However they are worded, all statements below give machine-learned estimates of the named method's results, not calculations or measurements. Some random noise has been added.

The table lists the ML-predicted r2SCAN interface segregation energy (lowest-energy interface site minus semiconductor bulk site) for a single Ge atom replacing Si placed at the LaB6-on-Si(001) interface (remark: an idealized interface) as -0.1 eV.
Applied to Se on a host lattice site at the Si(001) face beneath a layer of Y2In (relaxed from COD 1539401) (remark: an idealized interface), ML-predicted r2SCAN gives the interface segregation energy (lowest-energy interface site minus semiconductor bulk site) as about -2.8 eV.
The ML-predicted r2SCAN value of the interface segregation energy (lowest-energy interface site minus semiconductor bulk site) for the Zn interstitial where amorphous HfO2 meets Si(001) (remark: an idealized interface; a learned potential made the glass) is -2.5 eV.
The bulk-to-interface segregation energy for Ga occupying one Si site where YRh2 meets Si(001) (remark: an idealized interface), according to ML-predicted r2SCAN, is -1.2 eV.
The segregation energy (negative when the best interface site is more stable than a site inside the semiconductor) for substitutional Ga at the boundary between Si(001) and a film of amorphous Al0.6Nd0.4O1.5 (remark: an idealized interface; a learned potential made the glass), according to ML-predicted r2SCAN, is about -0.4 eV.
Q: What is the ML-predicted r2SCAN minimum segregation energy (interface minus semiconductor interior, at the most favourable site) for interstitial Zn placed at the amorphous Sc2O3-on-Si3Ge(001) interface (remark: an idealized interface; a learned potential made the glass)? A: -1.5 eV.
ML-predicted r2SCAN | one B atom in an interstitial position sitting between the V3Pt film and the Ge(111) surface (remark: an idealized interface) | interface segregation energy | -3.11 eV
Estimated energy of segregation (dopant at the optimal interface site minus dopant in the semiconductor) for a single Ni interstitial at the interface of V2B3 (relaxed from COD 1510956) on Si(001) (remark: an idealized interface) (ML-predicted r2SCAN): -2.1 eV.
In the ML-predicted r2SCAN description of substitutional Ga on the Si site at the buried interface of Ta5B6-covered Si(110) (remark: an idealized interface), the segregation energy is about -1.1 eV.
According to ML-predicted r2SCAN, the minimum segregation energy (interface minus semiconductor interior, at the most favourable site) for the Mn_i defect at an interface site in the Ta2B/Si(110) stack (remark: an idealized interface) equals about -2.1 eV.
